Surrogate-model predictions

ML-estimated r2SCAN+rVV10 predicts that P-31c Ti3O(10-11) on I4/mmm Sr2ZnN2(110) (remark: this method failed a lab check: work of separation) has a work of separation of 2.5 J/m². ML-estimated r2SCAN+rVV10 gives cubic HfRu(110) on top of C15 YPt2(110) a work of separation of 3.6 J/m².